According to ML-r2SCAN+rVV10 with HSE06 band edges, a RuAl(100) contact on BaSiF6(10-10) (remark: this method failed a lab check) has an electron barrier of 3.35 eV. At the ML-r2SCAN+U level, CoPO4·H2O [C2/c] shows an electron effective mass of 11.9 electron masses. At the ML-r2SCAN+rVV10 level, Ba5Li2As2Se3 [I4/mcm] shows a mean lattice thermal conductivity with one isotope of each element at 300 K by the Boltzmann equation in r2SCAN of 1.56 W/(m K). At the ML-r2SCAN+rVV10 level, Pm-3n V3Sb(100) on Pnnm InS(101) (remark: this method failed a lab check) shows a work of separation of 2.59 J/m². At the ML-r²SCAN level, Sr2Pt2Au intermetallic [Cmce] shows a phonon-limited resistivity at 300 K of 19.6 μΩ cm. According to ML-HSE06, La6CuO4(PO4)4 [P-1] (remark: without LO-TO splitting) has a highest zone-center phonon of 1126 cm⁻¹. At the ML-r²SCAN level, Fe2CoIr2Pt4W3 [R-3m] shows a bulk modulus of 274 GPa. At the ML-r2SCAN+rVV10 with HSE06 band edges level, AgMg(110) on Sr2TiO4(001) (K2NiF4 structure) shows an electron barrier of 0.25 eV. At the ML-r²SCAN level, the (110) surface of BaMg5Cd2 intermetallic [Immm] shows a work function of 2.91 eV. At the ML-r2SCAN with hybrid band edges level, a Si channel with an a-Sc0.9Ta0.1O1.6 dielectric (remark: a learned potential made the glass; this method failed a lab check) shows an electron barrier of 1.43 eV. According to ML-r2SCAN+rVV10, amorphous Bi22.7Al14.5Ta2O60.8 (remark: a learned potential made the glass) has a density of 7.07 g/cm³. According to an ML model of a learned potential, amorphous AsTeSe (atomic ratio As:Te:Se = 25:66:9) has a density of 5.44 g/cm³.